Surrogate-model predictions

With ML-estimated r²SCAN+rVV10, we obtain for the LaGa₂ (101̄2)/Au (100) interface a work of separation of 2.66 J/m².